NbIr(101) deposited on AlSb(111)A, fit 3; ML-r2SCAN+rVV10; interface dipole Δ 0.04 eV
ScNb6TaGe5 (space group P-6m2); ML-r2SCAN meta-GGA; bulk modulus 169 GPa
YIr2B2 (space group Fddd); ML-r2SCAN meta-GGA; Poisson's coefficient ν 0.392
Lu₂RhPtC (space group P4/mmm); ML-r2SCAN meta-GGA; imaginary part of the interband dielectric function at 5 eV 7.25
PdRhF₅ (space group P2₁2₁2₁); ML-r2SCAN+U; elastic constant C33 75 GPa
BaMgVF₆ (space group P3̄1c); ML-r2SCAN+U shifted to the HSE06 gap; direct-transition absorption onset at α = 1 × 10⁴ cm⁻¹ 5.77 eV
YLaPd₈B₂ (space group P6/mmm); ML-r2SCAN meta-GGA; volume-normalised absorption cross-section of a small spherical particle in water over 400–700 nm 16.2 μm²/μm³
Th₂FeC₄ (space group Ibam); ML-r2SCAN meta-GGA; largest sphere-integrated spin magnetic moment 1.50 μB